crystal, symmetry, case, theory, E_surf [J/m^2]
Bi2Ge2Se5, P-3m1, (01-11) surface, ML-r2SCAN+rVV10, 0.4
KNaPrTaO5 (100), P4/nmm, -, ML-DFT (r2SCAN), 0.8
Mg2HgSe3 (013), Imm2, -, ML-r2SCAN+rVV10, 0.5
Fe3Al2, I4/mmm, (112) surface, ML-DFT (r2SCAN), 2.0
AsOClF2 (201), Pnma, -, ML-r2SCAN+rVV10, 0.1
LaAgSe2, P-421m, (201) surface, ML-r2SCAN+rVV10, 0.7
Zr9Ti8B6C14 (20-21), P63/mmc, -, ML-DFT (r2SCAN), 2.7
AgInCr4Te8 (110), F-43m, -, ML-r2SCAN+rVV10, 0.7